ML-r2SCAN+rVV10 with HSE06 band edges predicts that monolayer SnSe2 on Ag(110) (remark: this method failed a lab check) has an electron barrier height of 0.0 eV.

ML-r2SCAN+rVV10 with HSE06 band edges gives 1L ZrS3 in contact with Ir(111) (remark: this method failed a lab check) an electron barrier height of 0.3 eV.